| formula | symmetry | case | functional | remark | result |
|---|---|---|---|---|---|
| LaSc₀.₂₅Al₀.₇₅O₃/CaSn₀.₇₅Hf₀.₂₅O₃ heterojunction, pseudomorphic on AgSbO₃(001) | - | - | an ML model of a dielectric-dependent hybrid + SOC | this method failed a lab check | conduction-band offset (CaHf₀.₂₅Sn₀.₇₅O₃ minus LaAl₀.₇₅Sc₀.₂₅O₃) -0.86 eV |
| amorphous Si55Y28Sr17 oxide | - | - | an ML model of a learned potential | - | specific mass 3.55 g/cm^3 |
| Sb(0001)/1L GaSe contact | - | - | ML-r²SCAN+rVV10 | - | rigid work of separation 0.22 J/m2 |
| amorphous Co91In9 oxide | - | - | ML-r2SCAN | a learned potential made the glass | ε(0) 13.9 |
| cubic Mn₂GeAl | F4̄3m, cubic | neutral Ge vacancy defect, Ge-rich chemical potentials | ML-r2SCAN | - | ΔEf 0.57 eV |
| trigonal Hf₃V₈Mo | P3m1, trigonal | - | ML-r2SCAN | - | modulus of rigidity (G) 23.2 GPa |
| I4/mmm MoSi2(101) on R3m GeTe(11-20) | - | - | ML-r²SCAN+rVV10 | this method failed a lab check | W_sep 1.44 J/m2 |
| Mo-terminated A15-structured Mo₃Si(001)–Pd(001) interface | - | - | ML-r²SCAN+rVV10 | this method failed a lab check | W_sep 4.51 J/m2 |
| ZrGe/AlGaAs₂(110) contact | - | - | ML-r²SCAN with HSE06 band edges | this method failed a lab check | φBn 0.78 eV |
| glassy Sn₀.₅₈Zn₀.₂₂Mg₀.₁₅Al₀.₀₅O₁.₆ | - | - | ML-r²SCAN+rVV10 | a learned potential made the glass | formation energy relative to the pure elements -1.93 eV atom⁻¹ |
| amorphous Zr80Bi20 oxynitride with 32% N | - | - | ML-r²SCAN+rVV10 | a learned potential made the glass | gravimetric density 6.21 g/cm^3 |
| trigonal BiTiSbO₆ | P3̄1c, trigonal | 300 K | ML-r2SCAN | - | κL (isotopically pure) 2.78 W/(m K) |
| monoclinic Sc₂Zn₂Ga | C2/c, monoclinic | - | ML-r2SCAN | - | Drude plasma energy ħΩ_p 3.08 eV |
| AgSe2 | C222 | - | ML-r2SCAN | - | estimated band gap Eg 0.00 eV |
| rhombohedral Ca₂NH | R3̄m, rhombohedral | - | ML-r²SCANh | without LO-TO splitting | highest phonon wavenumber at q = 0 (without LO–TO splitting) 768 cm⁻¹ |
| triclinic Te₁₇Se₁₂ | P1, triclinic | - | ML-r2SCAN | - | optical dielectric constant calculated with r2SCAN 13.6 |
| orthorhombic Ag₂GaZn | Pmm2, orthorhombic | - | ML-r2SCAN | - | formation energy 0.01 eV atom⁻¹ |
| rhombohedral CdInPS | R3m, rhombohedral | F substitutional on S | ML-r²SCAN+rVV10 with HSE06 band edges | further charges may be stable | transition level ε(0/1-) measured from the VBM 1.49 eV |
| glassy Ga₀.₄₇Al₀.₃₄Nb₀.₁₂Zr₀.₀₇O₁.₆₆ | - | - | ML-r²SCAN+rVV10 | a learned potential made the glass | gravimetric density 4.52 g/cm^3 |
| trigonal LiNi₃SiSe₄Br₃ | P3̄, trigonal | (202̄1) slab | ML-r2SCAN | - | surface formation energy 0.28 J/m2 |
| hexagonal BN(0001)/tetragonal ScVO₄(100) | - | - | ML-r²SCAN+rVV10 | this method failed a lab check | W_sep 0.32 J/m2 |
| a-Ti₀.₇Sr₀.₃O₁.₇/GaN | - | - | ML-r²SCAN with hybrid band edges | a learned potential made the glass; this method failed a lab check | conduction band discontinuity (Ti₀.₇Sr₀.₃O₁.₇ minus GaN) 1.18 eV |
| Ce2Zr2OsPd | P-31m | (0001) surface | ML-r²SCAN+rVV10 | - | work function φ 2.87 eV |
| glassy Se₀.₅₆S₀.₃₆P₀.₀₈ | - | - | ML-r²SCAN+rVV10 | a learned potential made the glass | elastic modulus 10.9 GPa |